These calculated values have been blurred a little, so none is exact

Q: What does approximate r2SCAN give for Ge_Pt–V_Pt pair in Pt (fcc)?
A: The migration barrier (in all three dimensions) is 0.49 eV.